Machine-learning estimates, not calculations

According to estimated r²SCAN+rVV10, Fm-3m PbSe(100) on Cmcm SnSe(010) has a work of interfacial separation of 0.48 J/m².